Neural-network predictions for materials that may not exist (not simulated directly).

We ran ML-DFT (r2SCAN) on RbNbTeO6 (#46) (remark: without LO-TO splitting) and found that its highest zone-center phonon frequency is 884 cm-1.